Estimates for ideal, clean interfaces

1. δ-NbN(100)/cubic Mo3Si(100) interface: estimated r2SCAN+rVV10 interface separation energy 3 J/m²
2. body-centered tetragonal In(110)/rhombohedral SrZrN2(10-14) interface: estimated r2SCAN+rVV10 (remark: this method failed a lab check: work of separation) interface separation energy 0.9 J/m²
3. TaN(10-10) (P-62m)/palmierite-type Ba3V2O8(01-12) interface: estimated r2SCAN+rVV10 (remark: this method failed a lab check: work of separation) interface separation energy 1.3 J/m²
4. L12 CuAu3(100)/orthorhombic Pd3Te2(110) interface: estimated r2SCAN+rVV10 interface separation energy 2.2 J/m²
5. tetragonal MgAs4(100)/cubic PbTiO3(100) interface: estimated r2SCAN+rVV10 interface separation energy 0.7 J/m²
6. Fm-3m Cu(100) on Pm-3m YPd3(110): estimated r2SCAN+rVV10 interface separation energy 3.2 J/m²
7. P63/mmc Ru(0001) on Cc Cu2GeSe3(010): estimated r2SCAN+rVV10 (remark: this method failed a lab check: work of separation) interface separation energy 2.2 J/m²
8. Al3Sc(111) on SrO-ended SrTiO3(001) (cubic perovskite structure): estimated r2SCAN+rVV10 (remark: this method failed a lab check: a work of adhesion's change between two substrates) work of interfacial separation per unit area 0.9 J/m²
9. trigonal SrMg2As2(0001)/orthorhombic AgCuS(001) interface: estimated r2SCAN+rVV10 interface separation energy 1.2 J/m²
10. cubic Nb3Sn(110)/orthorhombic Rh2O3(001) interface: estimated r2SCAN+rVV10 (remark: this method failed a lab check: work of separation) interface separation energy 5.8 J/m²
11. B2 TbMg(100)/tetragonal Sr3Ti2O7(001) interface: estimated r2SCAN+rVV10 (remark: this method failed a lab check: work of separation) interface separation energy 2.3 J/m²
12. orthorhombic KO(110)/fergusonite GdNbO4(110) interface: estimated r2SCAN+rVV10 interface separation energy 1.4 J/m²
13. B2 HoMg(100)/cubic TiW(110) [bcc (110)] interface: estimated r2SCAN+rVV10 interface separation energy 2.9 J/m²
14. cubic Ba3SnO(100)/A15 Nb3Te(111) interface: estimated r2SCAN+rVV10 interface separation energy 1.8 J/m²
15. cubic BaO(100)/cubic ZrO2(110) interface: estimated r2SCAN+rVV10 interface separation energy 1.4 J/m²
16. tetragonal Nb3B2(110)/orthorhombic CaBr2(110) interface: estimated r2SCAN+rVV10 (remark: this method failed a lab check: work of separation) interface separation energy 0.7 J/m²
17. fcc Ag(111)/hexagonal Hf(10-11) interface: estimated r2SCAN+rVV10 interface separation energy 3 J/m²
18. hexagonal Ti2AlC(0001)/orthorhombic W2C(010) interface: estimated r2SCAN+rVV10 interface separation energy 5.2 J/m²
19. Cc Ga2Se3(010) on P6/mmm Li3N(10-10): estimated r2SCAN+rVV10 interface separation energy 1.7 J/m²
20. fcc Rh(110)/chalcopyrite AgInTe2(110) interface: estimated r2SCAN+rVV10 (remark: this method failed a lab check: work of separation) interface separation energy 2.5 J/m²
21. tetragonal NiSi3P4(100)/tetragonal Zr3GeO8(001) interface: estimated r2SCAN+rVV10 interface separation energy 1 J/m²
22. tetragonal Ir3Si(001)/hexagonal Ru7B3(10-10) interface: estimated r2SCAN+rVV10 interface separation energy 4.7 J/m²
23. P42/mnm MoO2(001) on P213 OsSi(100): estimated r2SCAN+rVV10 (remark: this method failed a lab check: work of separation) interface separation energy 3.1 J/m²
24. Im-3m Li(100) on P42/mmc PtS(101): estimated r2SCAN+rVV10 (remark: this method failed a lab check: work of separation) interface separation energy 2.7 J/m²